## Ni4Fe2H (Cmmm, #65), H(i) diffusion, path: the easiest
ML-r²SCAN on a learned potential's paths results
E_m: 0.77 eV

## ScFeBi2O6 (Pc, #7), migration of the O vacancy, ion charge: -2, path: the easiest
ML-HSE06 on a learned potential's paths results
E_m: 0.55 eV

## BiKP2S6 (R3, #146), migration of the P vacancy, ion charge: 1, path: the easiest
ML-r²SCAN+rVV10 on a learned potential's paths results
E_m: 1.08 eV

## SnZnAg2Te4 (I-42m, #121), Ag(i) diffusion, path: the easiest
ML-r²SCAN+rVV10 on a learned potential's paths results
E_m: 0.20 eV

## Ba2NiAlN3 (Cmcm), Ni migration by the vacancy mechanism, charge: 2, path: the easiest
ML-r²SCAN on a learned potential's paths results
E_m: 1.72 eV

## BaAu4Bi2 (I4/mmm), Au migration by the vacancy mechanism, path: the easiest
ML-r²SCAN on a learned potential's paths results
E_m: 0.35 eV

## Ag3Zr3C (Fd-3m, #227), Ag(i) diffusion, path: the easiest
ML-r²SCAN on a learned potential's paths results
E_m: 0.27 eV

## Lu8Ca3SrO16 (Pm, #6), Sr(i) diffusion, ion charge: 2, path: the easiest
ML-r²SCAN on a learned potential's paths results
E_m: 1.06 eV

## Cd3MgTe4 (P-43m, #215), Cd(i) diffusion, ion charge: 2, path: the easiest
ML-HSE06 on a learned potential's paths results
E_m: 0.54 eV

## HfBa2O4 (Pbam, #55), migration of the O vacancy, ion charge: -2, path: the easiest
ML-r²SCAN on a learned potential's paths results
E_m: 0.42 eV

## Mg3Cd2Hg3Te8 (C2/c), Te migration by the interstitial mechanism, path: the easiest
ML-r²SCAN+rVV10 on a learned potential's paths results
E_m: 0.27 eV

## GaNdTe2 (P2_1/m, #11), migration of the Ga vacancy, ion charge: 2, path: the easiest
ML-HSE06 on a learned potential's paths results
E_m: 0.98 eV

## KCa2ReN4 (Pmn21), Ca migration by the interstitial mechanism, charge: 3, path: the easiest
ML-r²SCAN on a learned potential's paths results
E_m: 0.65 eV

## TiPdSr2O6 (P2_1/c, #14), migration of the O vacancy, ion charge: -2, path: the easiest
ML-r²SCAN on a learned potential's paths results
E_m: 0.93 eV

## CsPO3 (P213), O migration by the vacancy mechanism, charge: -2, path: the easiest
ML-HSE06 on a learned potential's paths results
E_m: 0.46 eV

## MgGa2IrN4 (I-42m), Mg migration by the vacancy mechanism, charge: 2, path: the easiest
ML-HSE06 on a learned potential's paths results
E_m: 2.48 eV

## TcFeLaNaO6 (P2_1/m, #11), migration of the O vacancy, path: the easiest
ML-r²SCAN+U on a learned potential's paths results
E_m: 0.79 eV

## GdDy2FeO6 (P21), Gd migration by the vacancy mechanism, charge: 3, path: the easiest
ML-r²SCAN on a learned potential's paths results
E_m: 3.19 eV

## Al2SbP (P-4m2), Al migration by the vacancy mechanism, charge: 3, path: the easiest
ML-HSE06 on a learned potential's paths results
E_m: 1.29 eV

## monoclinic thallium perrhenate, migration of the O vacancy, ion charge: -2, path: the easiest
ML-r²SCAN on a learned potential's paths results
E_m: 0.50 eV

## CsBF4 (caesium tetrafluoroborate) (Pnma, #62), migration of the Cs vacancy, ion charge: 1, path: the easiest
ML-HSE06 on a learned potential's paths results
E_m: 0.49 eV

## Ru6Si (P2_1/m, #11), migration of the Si vacancy, path: the easiest
ML-r²SCAN on a learned potential's paths results
E_m: 1.89 eV

## CrN (P-6m2), N migration by the vacancy mechanism, path: the easiest
ML-r²SCAN on a learned potential's paths results
E_m: 2.09 eV

## Sr2SiO4 (Cmce), O migration by the vacancy mechanism, charge: -2, path: the easiest
ML-r²SCAN on a learned potential's paths results
E_m: 0.61 eV